Approximate values: calculated results with some random noise added.

In this work, the CBM of CdCN2 relative to InGaAs2 for CdCN2 (01-12)/InGaAs2 (100) [zincblende (110)] at the approximate r2SCAN+rVV10 with HSE06 band edges level is about 1.99 eV.
Using approximate r²SCAN, we find that the energy on the In site in the eighth atomic layer of In0.5Ga0.5P relative to the main interface site for Ge substituting for Al, Ga or In at the In0.5Al0.5P/In0.5Ga0.5P(001) interface (1.55×10¹⁴ per cm²) is 0.01 eV.
The table lists the approximate HSE binding energy (> 0 is attractive) for neutral pair from neutral constituents for the (Si(N)–O(N)) defect complex in β-silicon nitride (remark: the host may rearrange around O_N(0)) as 1.85 eV.
Approximate r2SCAN+rVV10 with HSE06 band edges VBM of CdPSe3 relative to SnSe2 for SnSe2 on CdPSe3 (remark: this method failed a lab check: barrier for holes): 0.47 eV.
Here the GB segregation energy E_seg per defect for a Σ13(320) grain boundary in Mo with S for its roomy atom and S for its tight atom is given by approximate r2SCAN (Ansatz, relaxing) as -1.95 eV.
The Gibbs energy of GB segregation obtained with approximate r²SCAN for phosphorus in cobalt at 400 K is -1.1 eV.
The bulk-to-interface segregation energy ΔE_seg (Si0.5Ge0.5 bulk reference) for the Si0.5Ge0.5/Ge(001) heterojunction with Cl incorporated interstitially at the interface (1.55×10¹⁴ per cm²) (remark: the alloy is an ordered stand-in), according to approximate r²SCAN, is about -0.01 eV.
Going by approximate r2SCAN+rVV10 with HSE06 band edges, the VBM of Ge relative to SiB3 for Ge (110)/SiB3 (110) should be about 1.1 eV.
Approximate r²SCAN predicts the upper limit on E_mig for 3D diffusion for interstitial Fe diffusion in ordered zinc blende In0.5Ga0.5As (+1 charge state, unpaired electrons: 3) (remark: The search reached its limit of time before it had tried every likely hop, so a lower path is likelier than usual) to be about 0.5 eV.
Our approximate r2SCAN+rVV10 with HSE06 band edges estimate of the CBM of AlNbO4 relative to MoO3 for C2/m AlNbO4(001) on Pnma MoO3(100) is about 3.81 eV.
The table lists the approximate HSE binding energy (> 0 is attractive) for neutral pair from neutral constituents for the (Sc(Si)–C(Si)) defect complex in 4H-silicon carbide as 0.39 eV.
For the Ga0.875Al0.125Sb/In0.0625Al0.25Ga0.6875Sb heterojunction (substrate: GaSb(001)), the approximate HSE06 + SOC VBM of Al0.125Ga0.875Sb relative to In0.0625Al0.25Ga0.6875Sb is 0.05 eV.
At the approximate r²SCAN level, the ΔE_seg (bulk Si → interface) for phosphorus occupying Ge or Si lattice sites at the interface of Si0.5Ge0.5 on (001)-oriented silicon (0.84×10¹⁴ per cm²) (remark: the alloy is an ordered stand-in) is about 0.01 eV.
Method: approximate r2SCAN (VASP, relaxed); property: segregation energy ΔE_seg vs. bulk; structure: the antimony impurity occupying germanium site 3 in plane 2, surrounded by 1 Ge and 3 Si, at an amorphous Ti0.33(Si,Ge)0.67 contact on Si0.5Ge0.5 (sample 1); value: -0.7 eV.
This section concerns N migration by the vacancy mechanism in GaP (F-43m, zinc-blende, on P's site, paired with a vacancy of P, charge +1) (remark: At the lowest form or the saddle a carrier is only weakly bound, and spreads over much of the supercell), whose energy barrier for three-dimensional migration in approximate r²SCAN is 2.45 eV.
System: the (Sn(Hf)–N(O)) defect complex in monoclinic hafnium oxide; functional: approximate HSE; metastable ε(4+/3+) − E_v: 1.3 eV.
Evaluating the upper limit on E_mig for 3D diffusion for interstitial Mn diffusion in hexagonal lanthanum oxide (+2 charge state, unpaired electrons: 5) (remark: The lowest form's or the saddle's largest moves, in the smaller cell and then in HSE06, add up to over 0.8 Å, so HSE06's value is less sure) with approximate r²SCAN gives about 1.75 eV.
